# A fitted model's guesses

When the Ga₃ZnV₁₂Al₃Mn(123̄5) surface (space group R3̄m) is calculated with ML-r²SCAN, the γ_surf is 2.15 J/m2.

When the SnLi₃NaTeSe₃(100) surface (space group P2₁) is calculated with ML-r²SCAN+rVV10, the γ_surf is 0.34 J/m2.